Estimates for ideal, clean interfaces

C49 ZrSi$_2$ (010) on top of cubic ZnS (100) by ML-estimated r²SCAN+rVV10 (remark: this method failed a lab check: work of separation) => interface separation energy 2.05 J/m²